Surrogate-model predictions

Formula; Functional; Remark; Work of separation [J/m²]
R-3c LaCuO3(01-12) on I4/mmm K2MgH4(001); estimated r²SCAN+rVV10; this method failed a lab check: work of separation; 2